Predictions of a model fitted to DFT (not simulated directly).

We ran ML-r²SCAN on the a-HfO2–Ba3Sr interface, with 2 O/nm² at the interface (remark: a learned potential made the glass; this method failed a lab check) and found that its effective work function of the metal on the dielectric is 3.30 eV.

We ran ML-r²SCAN on Sr2AgSn4P3Pd4 (#119) and found that its estimated band-gap energy is 0.00 eV.

We ran ML-HSE06 on BeOCl3 (C2/c) and found that its estimated band-gap energy is 3.42 eV.

When the Pd (001)–MoSi-terminated Mo3Si (001) interface is calculated with ML-r2SCAN+rVV10 (remark: this method failed a lab check), the work of separation is 4.55 J/m2.

We ran ML-r²SCAN on Li2BaSn2 (#139) and found that its shear modulus is 22.1 GPa.

When amorphous Si0.88Al0.12O1.689N0.167 is calculated with ML-r2SCAN+rVV10 (remark: a learned potential made the glass), the dens. is 2.36 g/cm^3.

When Ni3Al on Cd2SeTe(001) is calculated with ML-r2SCAN with HSE06 band edges (remark: this method failed a lab check), the n-type SBH is 0.08 eV.

We ran ML-r²SCAN on a ThHf2YN4(0001) slab (#166) and found that its surface energy per unit area is 2.08 J/m2.

We ran ML-r²SCAN on a C28H34N4(11-1) slab (#2) and found that its valence band maximum below the vacuum level is 4.85 eV.

We ran ML-HSE06 on CaGe2(AsO3)2 (R-3) and found that its static dielectric constant κ is 7.4.

We ran ML-HSE06 on a learned potential's paths on Ag interstitial migration in AgScGeSe3 (#160) (ion charge: 1, path: the easiest) and found that its activation barrier for hopping is 0.17 eV.

We ran ML-HSE06 on Sr2V2SnPN2 (#139) and found that its estimated band-gap energy is 0.00 eV.

When BL TaCo2Te2 is calculated with ML-r2SCAN+rVV10 (remark: this method failed a lab check), the work of separation is 0.378 J/m2.

We ran ML-r²SCAN on Ba3In4Pb (Cmcm) and found that its plasma energy ħω_p (r2SCAN) is 1.28 eV.

We ran ML-r²SCAN on Hf6Ge (#14) and found that its formation enthalpy is -0.22 eV per atom.

We ran ML-r2SCAN with HSE06 band edges on Gd5Si3/AlN (0001) (remark: this method failed a lab check; 4f levels left out) and found that its n-type SBH is 2.02 eV.